A fitted model's guesses (not calculations)

amorphous Sb35Ga19Ge19Se27 by an ML model of a learned potential -> dens. 5.29 g cm⁻³
tetragonal CuGaHfS4 (space group P4122, No. 91), hafnium self-interstitial, in the growth that favours it most by ML-r2SCAN+rVV10 with HSE06 band edges (remark: further charges may be stable) -> midgap formation energy 0.60 eV
tetragonal PdTaF6 (space group I4/mmm, No. 139) by ML-r²SCAN -> valence-band hole effective mass 2.87 m₀
tetragonal La4Er9Al3GaPt3 (space group P4/mmm, No. 123) by ML-r²SCAN (remark: 4f levels left out) -> predicted energy gap 0.00 eV